Rough figures, taken from calculations and perturbed at random.

In the case of the (Sr_{Hf}–Al_{Zr}) defect complex in hafnium zirconate (Pc, long-range-ordered alloy) (remark: the host may rearrange around Al_Zr–Sr_Hf(0)), the binding energy of the complex (neutral defects, positive if bound) from approximate HSE06 is about 1.6 eV.
Approximate r2SCAN binding energy between a solute atom and a vacancy (positive if favourable) for Ir-vacancy-assisted migration of Ir-site Si in fcc iridium: about 0.2 eV.
For a system consisting of BaZr0.25Ti0.75O3/KTaO3 on KTaO3(001), the approximate dielectric-dependent hybrid + SOC valence-band offset (first layer minus the second layer) is about -0.2 eV.
This section concerns La on Hf's site next to Mg on Hf's site in HfO2 (Pca21) (remark: the host may rearrange around Mg_Hf(0)), whose binding energy of the complex (neutral defects, positive if bound) in approximate HSE06 is 1.0 eV.
Next is the (V_{B}–O_{N}) defect complex in boron nitride (F4̄3m), where approximate HSE06 puts the charge-state transition level (−/0) under the CBM at 3.37 eV.
The ΔE_seg (InP bulk → interface) that approximate r2SCAN assigns to F as an interstitial at the interface of In0.5Al0.5As on InP(001) (1.43×10¹⁴ per cm²) is -0.6 eV.
For the (Hᵢ–Re_{W}) defect complex in 2H-tungsten(IV) selenide, approximate HSE06 gives the charge-state transition level (+/2+) referenced to the VBM as about 0.5 eV.
